Machine-learning estimates, not calculations

Task: estimate the surrogate HSE06 result for one Ta atom in place of a host Zr atom immediately neighbouring the Sc-on-Hf substitution in HfZrO4 (Pc) (an ordered alloy) (remark: shallow levels aren't counted).
Answer: thermodynamic -1/-2 level above the valence band 5.28 eV

Task: estimate the estimated HSE06 result for the first-neighbour pair formed by one Se atom in place of a host P atom and one Zr atom in place of a host Ga atom in cubic GaP.
Answer: complex binding energy for total charge +1 0.26 eV

Task: estimate the ML-estimated HSE06 result for P substituting for O paired with P occupying one La site at nearest-neighbour distance in hexagonal La2O3 (P-3m1).
Answer: binding energy of the complex formed via P_La(-2) + P_O(-1) → P_La–P_O(-3) 1.35 eV

Q: What does ML-r2SCAN give for interstitial vanadium diffusion in rutile TiO₂ (triply positive)?
A: The migration barrier is 1.1 eV.

Task: estimate the ML-predicted HSE06 result for Be at a site normally held by C as a nearest neighbour of the Ag-on-C substitution in C (Fd-3m).
Answer: binding energy for E_F pinned at the conduction band's bottom -1.98 eV

Q: What does ML-HSE06 give for the Co_i-H_i pair in wurtzite GaN (P63mc)?
A: The binding energy of the complex formed via Co_i(+1) + H_i(+1) → Co_i–H_i(+2) is -0.02 eV.

Task: estimate the surrogate HSE06 result for an In_Be substitution next to Si at an O site in wurtzite BeO (P63mc) (remark: shallow levels aren't counted).
Answer: +5/+4 thermodynamic level (from VBM) 1.43 eV

Task: estimate the ML-predicted HSE result for the complex formed by a Re atom occupying a Si lattice site and a vanadium atom occupying a Si lattice site in 4H-silicon carbide.
Answer: E_bind for (Re_Si-vanadium_Si) (q = +1) from Re_Si (q = +1) + vanadium_Si (q = 0) (positive if bound) 0.47 eV

Task: estimate the ML-predicted HSE06 result for a complex of substitutional Mo on the Si site and one As atom in place of a host Si atom at nearest-neighbour separation in diamond cubic Si.
Answer: binding energy (positive if they attract) (Fermi level at the valence band's top) -0.7 eV

Task: estimate the ML-estimated HSE06 result for a defect pair of carbon at an interstitial site and vanadium at an interstitial site in alpha-quartz SiO2 (remark: shallow levels aren't counted).
Answer: charge-state transition level (-1/-2) referenced to the VBM 7.7 eV

Task: estimate the surrogate HSE06 result for the -2 state of vacancy-mediated Cu_Zn (V_Zn partner) in ZnTe (zinc-blende).
Answer: long-range migration barrier 1.29 eV

Task: estimate the ML-estimated HSE06 result for a single K atom replacing Ga directly beside a single C atom replacing Ga in In0.5Ga0.5As, with In and Ga in alternate (001) planes (the real alloy is mostly random) (remark: shallow levels aren't counted).
Answer: 0/-1 charge-state transition energy above the VBM 0.25 eV

Task: estimate the ML-estimated HSE06 result for N on O's site next to N on O's site in tetragonal SrTiO3 (I4/mcm).
Answer: binding energy evaluated at the host's own trapped hole's level -1.71 eV

Task: estimate the surrogate HSE06 result for the Mo-on-Ga substitution immediately neighbouring an extra Ga atom between lattice sites in β-Ga2O3.
Answer: binding energy at E_F = mid-gap -0.44 eV

Q: What does ML-HSE06 give for a Cl atom occupying an O site next to a S atom occupying an O site in quartz-type GeO2 (remark: shallow levels aren't counted)?
A: The (+2/+1) level measured from the valence band maximum is 1.06 eV.

Q: What does ML-HSE06 give for a nearest-neighbor pair of a Mo atom occupying a Hf site and Mg substituting for Hf in monoclinic HfO2?
A: The pair binding energy (Mg_Hf(-2) + Mo_Hf(+2) → Mg_Hf–Mo_Hf(0)) is 1.17 eV.

Q: What does surrogate HSE06 give for Si_Zn bound to a nearest-neighbour Zn vacancy in the -2 charge state in ZnS (zinc-blende)?
A: The migration barrier is 1.82 eV.

Task: estimate the ML-estimated HSE06 result for I on N's site next to N on B's site in bulk hexagonal BN.
Answer: reaction energy gain for I_N(+1) + N_B(0) → I_N–N_B(+1) 3.71 eV

Task: estimate the ML-estimated HSE06 result for substitutional Be on the In sublattice next to interstitial Cl in bixbyite In2O3.
Answer: energy lowering upon pairing, Be_In(-1) + Cl_i(+1) → Be_In–Cl_i(0) 1.26 eV

Task: estimate the estimated HSE06 result for a complex of substitutional gallium on the aluminum sublattice and substitutional indium on the lanthanum sublattice in rhombohedral LaAlO3.
Answer: binding energy for Ga_Al(0) + In_La(0) → Ga_Al–In_La(0) 0.07 eV

Task: estimate the surrogate HSE06 result for Ga replacing a Si atom paired with a S atom occupying a Ge site in zinc-blende SiGe (F-43m) (an ordered alloy) (remark: shallow levels aren't counted).
Answer: energy of the 0/-1 transition above the valence band top 1.05 eV

Task: estimate the ML-estimated HSE06 result for a nearest-neighbor pair of Sc in place of one Al atom and Ga in place of one Al atom in α-Al2O3.
Answer: neutral binding energy 0.04 eV

Task: estimate the ML-estimated r2SCAN result for diffusing Mo interstitials in charge state +3 in ZnO (wurtzite).
Answer: activation energy for migration 1.21 eV

Q: What does surrogate HSE06 give for P replacing an Y atom paired with Zr on the Y site in bixbyite Y2O3 (remark: shallow levels aren't counted)?
A: The +1/-1 level below the conduction band minimum is 1.22 eV.

Task: estimate the ML-estimated HSE06 result for S occupying one O site directly beside F occupying one O site in monoclinic ZrO2.
Answer: energy released by the reaction F_O(+1) + S_O(+4) → F_O–S_O(+5) -0.39 eV

Q: What does ML-HSE06 give for a nearest-neighbor pair of a Nb atom occupying a B site and Ge substituting for B in cubic BAs (F-43m) (remark: shallow levels aren't counted)?
A: The transition level above valence band (+3/+2) is 0.08 eV.

Q: What does estimated HSE06 give for a nearest-neighbor pair of substitutional C on the N sublattice and an As atom occupying a N site in wurtzite AlN?
A: The energy gain upon As_N(+2) + C_N(+1) → As_N–C_N(+3) is 1.74 eV.

Q: What does ML-predicted r2SCAN give for B migration by the vacancy mechanism in Ir (Fm-3m) (fcc, on Ir's site, paired with a vacancy of Ir)?
A: The migration barrier is 1.63 eV.

Q: What does surrogate HSE06 give for the nearest-neighbour configuration of Sc occupying one Mg site and Lu at a site normally held by Mg in rock-salt MgO?
A: The equilibrium binding energy at mid-gap is -0.48 eV.

Task: estimate the ML-predicted HSE06 result for an extra, interstitial Co atom next to interstitial H in zinc-blende ZnSe (F-43m).
Answer: binding energy (positive if they attract) (Co_i(+1) + H_i(+1) → Co_i–H_i(+2)) -0.14 eV

Task: estimate the ML-estimated HSE06 result for the C_Sn-Ti_Sn complex in litharge-type SnO (remark: shallow levels aren't counted).
Answer: +2/0 level relative to the VBM 0.23 eV

Task: estimate the ML-HSE06 result for Cl replacing a P atom paired with W on the In site in cubic InP (F-43m).
Answer: defect-pair binding energy for Cl_P(+2) + W_In(+1) → Cl_P–W_In(+3) -0.04 eV